Estimated by a model fitted to DFT

With estimated r²SCAN+rVV10, we obtain for SiO₂ (110) [I4̄2d] covered by LaPt₂ (100) [Fd3̄m] (remark: this method failed a lab check: work of separation) a work of separation per unit area of 2.7 J m-2.
Calculations on BaSnO₃ (100) [Pm3̄m] covered by Ta (110) [Im3̄m] with estimated r²SCAN+rVV10 (remark: this method failed a lab check: work of separation) yield a work of separation per unit area of 3.2 J m-2.
Calculations on Al3Sc(111) on IrO2(101) (rutile structure) with estimated r²SCAN+rVV10 (remark: this method has passed no lab check, and failed one on pairs that react) yield an interface separation energy of 4.8 J m-2.
With estimated r²SCAN+rVV10, we obtain for YIr₂ (110) [Fd3̄m] covered by Cu (110) [Fm3̄m] a work of separation per unit area of 3.6 J m-2.
With estimated r²SCAN+rVV10, we obtain for YSi₂ (101̄1) [P6/mmm] covered by Al (111) [Fm3̄m] a work of separation per unit area of 1.5 J m-2.
Calculations on Cmmm Nb5B6(010) on P4/mmm NbRu(110) with estimated r²SCAN+rVV10 yield a work of separation per unit area of 5.1 J m-2.
With estimated r²SCAN+rVV10, we obtain for BaTiO₃ (112̄0) [R3m] covered by HfO₂ (110) [Fm3̄m] a work of separation per unit area of 2 J m-2.
With estimated r²SCAN+rVV10, we obtain for SrAg₅ (0001) [P6/mmm] covered by Hf (0001) [P6₃/mmc] a work of separation per unit area of 3 J m-2.
Calculations on ZrGeTe₄ (010) [Cmc2₁] covered by YGe₃ (010) [Cmcm] with estimated r²SCAN+rVV10 (remark: this method failed a lab check: work of separation) yield a work of separation per unit area of 1.5 J m-2.
Calculations on Co (111) [Fm3̄m] covered by V₃Ge (100) [Pm3̄n] with estimated r²SCAN+rVV10 yield a work of separation per unit area of 4.3 J m-2.
With estimated r²SCAN+rVV10, we obtain for CuAl₂ (211) [I4/mcm] covered by Cs (100) [Im3̄m] a work of separation per unit area of 1 J m-2.
Calculations on AlF₃ (011̄2) [R3̄c] covered by SrPd₅ (112̄1) [P6/mmm] with estimated r²SCAN+rVV10 (remark: this method failed a lab check: work of separation) yield a work of separation per unit area of 0.6 J m-2.
Calculations on P63/mmc Hf(10-11) on Fm-3m NdSe(100) with estimated r²SCAN+rVV10 yield a work of separation per unit area of 1.9 J m-2.
Calculations on I4/mcm W2B(211) on Pm-3m ScPt3(100) with estimated r²SCAN+rVV10 yield a work of separation per unit area of 4.8 J m-2.
Calculations on P42/mnm SnO2(100) on Pbam Bi2Al4O9(100) with estimated r²SCAN+rVV10 yield a work of separation per unit area of 0.5 J m-2.
With estimated r²SCAN+rVV10, we obtain for Ba₂PbO₄ (001) [I4/mmm] covered by InTe (100) [Fm3̄m] (remark: this method failed a lab check: work of separation) a work of separation per unit area of 1.1 J m-2.
With estimated r²SCAN+rVV10, we obtain for CoSi₂ (111) covered by Pd (001) (remark: this method has passed no lab check, and failed one on pairs that react) an interface separation energy of 4.2 J m-2.
With estimated r²SCAN+rVV10, we obtain for Y₂MoO₆ (100) [C2/c] covered by ScRh₃ (100) [Pm3̄m] (remark: this method failed a lab check: work of separation) a work of separation per unit area of 2.2 J m-2.
Calculations on P-3m1 Ti2O(0001) on Pm-3n V3Sb(111) with estimated r²SCAN+rVV10 yield a work of separation per unit area of 4.3 J m-2.
Calculations on XeF₂ (101) [I4/mmm] covered by MoN (101̄0) [P6₃mc] with estimated r²SCAN+rVV10 (remark: this method failed a lab check: work of separation) yield a work of separation per unit area of 3.5 J m-2.
With estimated r²SCAN+rVV10, we obtain for Fm-3m LaMg3(111) on Pm-3m Sc3InN(111) a work of separation per unit area of 2.1 J m-2.
With estimated r²SCAN+rVV10, we obtain for YSi₂ (103) [I4₁/amd] covered by Hf (101̄0) [P6₃/mmc] a work of separation per unit area of 3.2 J m-2.
With estimated r²SCAN+rVV10, we obtain for Ti₂O (011̄1) [P3̄m1] covered by Mo₂N (101) [I4₁/amd] a work of separation per unit area of 3.7 J m-2.
With estimated r²SCAN+rVV10, we obtain for TeO₃ (011̄2) [R3̄c] covered by MgTi₂O₅ (110) [Cmcm] a work of separation per unit area of 2 J m-2.
With estimated r²SCAN+rVV10, we obtain for NiAl (111) [Pm3̄m] covered by Ni (111) [Fm3̄m] a work of separation per unit area of 4 J m-2.
Calculations on In (001) [I4/mmm] covered by Zr₂Si (001) [I4/mcm] with estimated r²SCAN+rVV10 yield a work of separation per unit area of 2.6 J m-2.
With estimated r²SCAN+rVV10, we obtain for Pnma ZrPtGe(001) on P3121 BiPO4(0001) (remark: this method failed a lab check: work of separation) a work of separation per unit area of 1.5 J m-2.
Calculations on LaS (100) [Fm3̄m] covered by TaC (100) [Fm3̄m] with estimated r²SCAN+rVV10 yield a work of separation per unit area of 1.3 J m-2.
Calculations on NiSi₂ (111) [Fm3̄m] covered by Pt (100) [Fm3̄m] with estimated r²SCAN+rVV10 yield a work of separation per unit area of 4.4 J m-2.
With estimated r²SCAN+rVV10, we obtain for R-3m NaYS2(0001) on R-3m NaHoS2(10-11) a work of separation per unit area of 0.7 J m-2.
Calculations on GeSe (100) [Pnma] covered by NbRh₃ (100) [Pm3̄m] with estimated r²SCAN+rVV10 (remark: this method failed a lab check: work of separation) yield a work of separation per unit area of 2.4 J m-2.
With estimated r²SCAN+rVV10, we obtain for P-3m1 PtSe2(0001) on P-6m2 GaSe(0001) (remark: this method failed a lab check: work of separation) a work of separation per unit area of 0.3 J m-2.